Machine-learning estimates, not calculations

Calculations on a hcp Os (10-10)/trigonal Co2AlSi2 (0001) stack with ML-estimated r²SCAN+rVV10 yield a work of separation of 4.36 J/m².

With ML-estimated r²SCAN+rVV10, we obtain for a hcp Lu (10-10)/cubic GaAs (100) stack (remark: this method failed a lab check: work of separation) a work of separation of 3.21 J/m².

Calculations on the Al3Sc (111)/IrSi (011) (MnP type) interface with ML-estimated r²SCAN+rVV10 (remark: this method has passed no lab check, and failed one on pairs that react) yield a work of separation of 3.06 J/m².

With ML-estimated r²SCAN+rVV10, we obtain for a cubic CuCl (110)/rhombohedral Sb2Te3 (0001) stack a work of separation of 0.28 J/m².